formula & symmetry & case & functional & remark & VBM depth below vacuum [eV] \\
\hline
Sr7VSi2N9 & P21/m & (101) surface, from the bulk band edges & ML-DFT (r2SCAN) & - & 2.48 \\
Zr$_2$CuRbF$_{11}$ & No. 2 & (100) slab, from the bulk band edges & ML-hybrid DFT (HSE06) & - & 9.43 \\
V$_2$In$_2$O$_7$ & No. 137 & (100) slab, from the bulk band edges & ML-r2SCAN+U & - & 5.76 \\
zinc silicon arsenide & No. 122 & (001) slab, from the bulk band edges & ML-r2SCAN+rVV10 & - & 5.45 \\
PuCs$_2$Cl$_5$ & No. 62 & (210) slab, from the bulk band edges & ML-r2SCAN+rVV10 & - & 4.90 \\
Pt$_2$Hg$_3$Be$_3$Mg$_6$S$_{15}$ & No. 121 & (102) slab, from the bulk band edges & ML-DFT (r2SCAN) & - & 5.59 \\
Ba2NiPdO5 & P1 & (010) surface, from the bulk band edges & ML-r2SCAN+U & - & 3.76 \\
Sn$_3$MnLi$_2$O$_8$ & No. 166 & (11$\bar{2}$0) slab, from the bulk band edges & ML-r2SCAN+U & - & 5.49 \\
NiTiLa$_2$BO$_7$ & No. 2 & (101) slab, from the bulk band edges & ML-hybrid DFT (HSE06) & - & 4.05 \\
LaGdSi$_2$Ru$_2$O$_{11}$ & No. 8 & (010) slab, from the bulk band edges & ML-DFT (r2SCAN) & - & 5.46 \\
Ca2CrCu3P2O11 & P-1 & (001) surface, from the bulk band edges & ML-hybrid DFT (HSE06) & - & 6.59 \\
AgBaTeF & No. 129 & (001) slab, from the bulk band edges & ML-hybrid DFT (HSE06) & - & 5.18 \\
Y$_2$MgSiN$_4$ & No. 121 & (101) slab, from the bulk band edges & ML-hybrid DFT (HSE06) & - & 3.67 \\
HgNa$_8$Te$_4$ & No. 123 & (112) slab, from the bulk band edges & ML-hybrid DFT (HSE06) & - & 3.95 \\
indium phosphide & No. 186 & (21$\bar{3}$0) slab, from the bulk band edges & ML-r2SCAN+rVV10 & - & 5.34 \\
Cu$_2$Li$_2$SO$_6$ & No. 12 & (110) slab, from the bulk band edges & ML-DFT (r2SCAN) & - & 5.68 \\
CdPbF$_4$ & No. 123 & (107) slab, from the bulk band edges & ML-DFT (r2SCAN) & - & 7.19 \\
actinium bromide & No. 114 & (001) slab, from the bulk band edges & ML-hybrid DFT (HSE06) & - & 7.90 \\
SrAgSF & P21 & (100) surface, from the bulk band edges & ML-hybrid DFT (HSE06) & - & 5.25 \\
NaGeAs & P63mc & (10-10) surface, from the bulk band edges & ML-DFT (r2SCAN) & - & 3.21 \\
CuGe$_2$O$_5$ & No. 64 & (001) slab, from the bulk band edges & ML-DFT (r2SCAN) & - & 7.63 \\
Ag$_2$TlSbCl$_6$ & No. 148 & (14$\bar{5}$0) slab, from the bulk band edges & ML-r2SCAN+rVV10 & - & 6.26 \\
AgHoBaSe$_3$ & No. 63 & (110) slab, from the bulk band edges & ML-hybrid DFT (HSE06) & 4f levels left out & 5.03 \\
strontium dialuminate & No. 13 & (11$\bar{1}$) slab, from the bulk band edges & ML-hybrid DFT (HSE06) & - & 7.81 \\
Y$_3$AsSe$_3$ & No. 214 & (110) slab, from the bulk band edges & ML-hybrid DFT (HSE06) & - & 5.30 \\
FeRb$_3$O$_3$ & No. 12 & (11$\bar{1}$) slab, from the bulk band edges & ML-hybrid DFT (HSE06) & - & 3.10 \\
ScCrO$_2$F$_2$ & No. 15 & (11$\bar{1}$) slab, from the bulk band edges & ML-r2SCAN+U & - & 6.63 \\
Y$_4$Ge$_2$Sb$_2$O$_{15}$ & No. 9 & (33$\bar{1}$) slab, from the bulk band edges & ML-DFT (r2SCAN) & - & 7.19 \\
CuAl$_2$NaB$_2$S$_7$ & No. 15 & (001) slab, from the bulk band edges & ML-DFT (r2SCAN) & - & 5.31 \\
MgZn2InSe4 & I-42m & (001) surface, from the bulk band edges & ML-DFT (r2SCAN) & - & 4.69 \\
SrS$_2$C$_2$O$_2$ & No. 15 & (100) slab, from the bulk band edges & ML-hybrid DFT (HSE06) & - & 6.78 \\
In$_2$Cu$_2$O$_5$ & No. 33 & (100) slab, from the bulk band edges & ML-hybrid DFT (HSE06) & - & 6.70 \\